Task: estimate the ML-r2SCAN, quasi-harmonic to first order result for Tc2WTi in Fm-3m, no. 225.
Answer: average linear CTE at 300 K (r2SCAN) 5 ppm/°C

Q: What does ML-r2SCAN, quasi-harmonic to first order give for Sc2Zn2O5 in R3m, no. 160?
A: The average linear CTE at 300 K (r2SCAN) is 6 ppm/°C.

Q: What does ML-r2SCAN give for Fe3S4 in R-3?
A: The direction-averaged coefficient of linear thermal expansion (CLTE) at 300 K is 15 ppm/°C.

Task: estimate the ML-r2SCAN, quasi-harmonic to first order result for ruthenium diphosphide (RuP2) in P-3m1, no. 164.
Answer: average linear CTE at 300 K (r2SCAN) 6 ppm/°C

Q: What does ML-r2SCAN+rVV10 give for LaY3Bi4SbAu4 in P2_1, no. 4?
A: The direction-averaged coefficient of linear thermal expansion (CLTE) at 300 K is 12 ppm/°C.

Task: estimate the ML-r2SCAN, quasi-harmonic to first order result for Ni18Sc6Ge11 in Immm, no. 71.
Answer: average linear CTE at 300 K (r2SCAN) 12 ppm/°C

Q: What does ML-r2SCAN+rVV10, quasi-harmonic to first order give for SiNi2Ge in P3m1, no. 156?
A: The average linear CTE at 300 K (r2SCAN) is 11 ppm/°C.

Task: estimate the ML-r2SCAN, quasi-harmonic to first order result for InLu3C in Pm-3m, no. 221.
Answer: average linear CTE at 300 K (r2SCAN) 8 ppm/°C

Q: What does ML-r2SCAN, quasi-harmonic to first order give for Ti8C4H in R-3m, no. 166?
A: The average linear CTE at 300 K (r2SCAN) is 6 ppm/°C.

Task: estimate the ML-r2SCAN result for TaInS4 in P-4, no. 81.
Answer: direction-averaged coefficient of linear thermal expansion (CLTE) at 300 K 15 ppm/°C

Q: What does ML-r2SCAN, quasi-harmonic to first order give for Cu4Cr5Sr3Ge5 in Immm, no. 71?
A: The average linear CTE at 300 K (r2SCAN) is 15 ppm/°C.

Q: What does ML-r2SCAN give for Pb2Al2Th2S9 in I-42d, no. 122?
A: The direction-averaged coefficient of linear thermal expansion (CLTE) at 300 K is 12 ppm/°C.

Q: What does ML-r2SCAN, quasi-harmonic to first order give for GeB2O5 in P2_1/c, no. 14?
A: The average linear CTE at 300 K (r2SCAN) is 4 ppm/°C.

Q: What does ML-r2SCAN give for MgB5Si in P4/mmm?
A: The direction-averaged coefficient of linear thermal expansion (CLTE) at 300 K is 6 ppm/°C.

Task: estimate the ML-r2SCAN result for GaNbSi in Fdd2, no. 43.
Answer: direction-averaged coefficient of linear thermal expansion (CLTE) at 300 K 9 ppm/°C

Task: estimate the ML-r2SCAN, quasi-harmonic to first order result for LiKF2 in Pmn2_1, no. 31.
Answer: average linear CTE at 300 K (r2SCAN) 30 ppm/°C